{"formula": "Pnma NiSi(111)/Fm-3m LaMg₃(110) interface", "xc": "ML-r2SCAN+rVV10", "remark": "this method failed a lab check", "work of interfacial separation [J/m2]": 2.8}
{"formula": "4H SiC(11-20) on I-42d SiO2(110)", "xc": "ML-r2SCAN+rVV10", "remark": "this method failed a lab check", "work of interfacial separation [J/m2]": 2.4}
{"formula": "I4/mcm CuAl₂(101)/Fm-3m Au(111) interface", "xc": "ML-r2SCAN+rVV10", "remark": "this method failed a lab check", "work of interfacial separation [J/m2]": 2.7}
{"formula": "P6₃/mmc MoSe₂(0001)/R-3c LaAlO₃(10-14) interface", "xc": "ML-r2SCAN+rVV10", "remark": "this method failed a lab check", "work of interfacial separation [J/m2]": 0.4}
{"formula": "Pnma BaI₂(101)/C2/m In₂Si₂O₇(010) interface", "xc": "ML-r2SCAN+rVV10", "remark": "this method failed a lab check", "work of interfacial separation [J/m2]": 0.9}
{"formula": "R-3c AlF₃(01-12)/P6₃mc ZnO(0001)B interface, fit 2", "xc": "ML-r2SCAN+rVV10", "remark": "this method failed a lab check", "work of interfacial separation [J/m2]": 1.2}
{"formula": "F-43m HfPdSn(110)/P4₂/nmc HfO₂(001) interface", "xc": "ML-r2SCAN+rVV10", "remark": "this method failed a lab check", "work of interfacial separation [J/m2]": 1.8}
{"formula": "Fm-3m LaMg₃(100)/Cmc2₁ Rb₂Se₃(110) interface", "xc": "ML-r2SCAN+rVV10", "remark": "this method failed a lab check", "work of interfacial separation [J/m2]": 1.9}